{"formula": "Cr2CuAl", "sg": "#99", "xc": "ML-DFT-r2SCAN", "interband ε_2 at 3 eV": 20.7}
{"formula": "PdPtZn14", "sg": "#174", "xc": "ML-DFT-r2SCAN", "interband ε_2 at 3 eV": 14.1}
{"formula": "La3Co2Cu", "sg": "P4/mmm", "xc": "ML-DFT-r2SCAN", "interband ε_2 at 3 eV": 13.2}
{"formula": "Y5Au", "sg": "#12", "xc": "ML-DFT-r2SCAN", "interband ε_2 at 3 eV": 8.8}
{"formula": "Pd8Sn", "sg": "#139", "xc": "ML-DFT-r2SCAN", "interband ε_2 at 3 eV": 9.9}
{"formula": "Pt6Sb", "sg": "R-3m", "xc": "ML-DFT-r2SCAN", "interband ε_2 at 3 eV": 13.1}
{"formula": "Y3Mg3CuZn2", "sg": "P-62m", "xc": "ML-DFT-r2SCAN", "interband ε_2 at 3 eV": 6.92}
{"formula": "VTa6Co", "sg": "#123", "xc": "ML-DFT-r2SCAN", "interband ε_2 at 3 eV": 16.9}